Estimated by a model fitted to DFT

Crystal, Space group, Case, Functional, Result
SiC, P63mc, "interstitial Ru atom [+1], 4H", surrogate r2SCAN, activation energy for migration 2.19 eV
monoclinic HfO2, -, 0 state of interstitial Ti, estimated HSE06, hopping barrier for long-range diffusion 2.62 eV